Compound & Symmetry & Method & Remark & Result \\
\hline
Ca₂ClCuO₂ & No. 166 & ML-DFT-HSE06 & - & estimated band gap 4.31 eV \\
AgInTe₄Zn₂ & No. 121 & ML-r2SCAN, quasi-harmonic to first order & - & mean linear thermal expansion at 300 K by r2SCAN 8.2 10⁻⁶/K \\
(101̄1)-oriented GaInLa surface & No. 194 & ML-DFT-r2SCAN & - & surface energy 0.96 J/m² \\
Dy2AlGe & Imma & ML-DFT-r2SCAN & - & bulk modulus 76 GPa \\
AgNbO₃/La₀.₅Y₀.₅Al₀.₇₅Ga₀.₂₅O₃ heterostructure, pseudomorphic on Sr₀.₅Pb₀.₅Hf₀.₅Sn₀.₅O₃(001) & - & an ML model of a dielectric-dependent hybrid with spin–orbit coupling & this method failed a lab check & electron barrier from the first layer into the second 3.21 eV \\
hexagonal K₃Sb (101̄0) covered by orthorhombic TiSi (110) & - & ML-r2SCAN+rVV10 with HSE06 band edges & this method failed a lab check & electron barrier -0.04 eV \\
interface between Zn (0001) and baryte-type BaSO₄ (001) & - & ML-r2SCAN+rVV10 with HSE06 band edges & - & electron barrier 3.96 eV \\
CaCo₂Pt & No. 160 & ML-DFT-r2SCAN & - & plasma frequency 4.22 eV \\